Formula, Theory, Remark, Estimated optical band gap (Tauc) [eV]
"melt-quenched amorphous Se-Sb-In (45 at.% Sb and 4 at.% In, balance Se)", ML-r2SCAN with HSE06's shift, a learned potential made the glass; this method failed a lab check, 0.9